Estimated by a model fitted to DFT

When rhombohedral Ti5Al2C3(0001)/rhombohedral CsICl2(01-12) is calculated with surrogate r²SCAN+rVV10 (remark: this method failed a lab check: work of separation), the interfacial work of separation is 3.17 J/m^2.

We ran surrogate r²SCAN+rVV10 on L12 VIr3(100)/hexagonal HfB2(0001) and found that its interfacial work of separation is 6.93 J/m^2.